Estimates, from a fitted model

For each compound: ML-estimated formation enthalpy [eV/atom]; ML-estimated melting temperature [kelvins]
Na2Fe11As8 | -0.22 1261
Cd0.38Ba0.62F2 | -3.5 1351
CuHf | -0.19 1423
Ba9Ge3N2 | -0.62 1143
DyInO3 | -2.9 2344
InCl3 | -1.4 681
Rb2MnO2 | -1.7 1126
TbH3 | -0.63 1385
SnCl4 | -1.1 290
FePd2 | -0.15 1575
Pr2Sn2Te7 | -0.9 1157
Ba2Ni | -0.06 770
HfN2O7 | -1.2 850
Hf3SO9 | -3.1 2065
Al0.76Sc0.24N | -1.7 2351
TiGe3 | -0.34 1213
Mn2Ge | -0.18 1212
Rb4GeB2F14 | -3.1 666
Mo3.5Pt0.5 | -0.05 2253
Tl3LiSe2 | -0.57 756
Li2HfO3 | -3.1 2058
MgSeO4 | -1.7 1164
K4Y2Sb3F19 | -3.2 789
CeZr3F16 | -4.0 962
Rb2KYF6 (Fm-3m) | -3.6 1281
Sr4LiTa6N13 | -1.3 2099
ErCrHO5 | -2.3 1153
IF | -0.9 352
BaLaMn2P3 | -1.1 1693
K2Pt0.3Pd0.7Cl4 | -1.6 741
ZrLu2 | -0.09 1735
ZrNb2 | -0.05 2038